Estimated by a model fitted to DFT

{"compound": "c-In2O3", "system": "single La atom replacing In as a nearest neighbour of a single In vacancy", "method": "ML-predicted HSE06", "binding energy (positive if they attract) (La_In(0) + v_In(+1) → La_In–v_In(+1)) [eV]": 1}
{"compound": "monoclinic HfO2", "system": "iron atom occupying a hafnium site next to a zirconium atom occupying a hafnium site", "method": "ML-predicted HSE06", "binding energy (positive if they attract) (Fe_Hf(-2) + Zr_Hf(0) → Fe_Hf–Zr_Hf(-2)) [eV]": 0.06}